Machine-learning estimates, not calculations

{"compound": "ZrIr3(111) (Pm-3m)/ZrRh3(111) (Pm-3m) interface", "method": "ML-predicted r2SCAN+rVV10", "ideal work of separation [J/m²]": 5.6}